# Approximate values from a learned model (not calculations)

Calculations on Mo2C(101) (ζ-Fe2N structure) covered by Ta(110) with ML-r²SCAN+rVV10 (remark: this method failed a lab check) yield a separation work of 4.9 J/m^2.